# Values estimated by a neural network for known or invented materials

CeNb2N4 (space group Pnma)
functional: ML-DFT-PBEsol
predicted Eg: 0.0 eV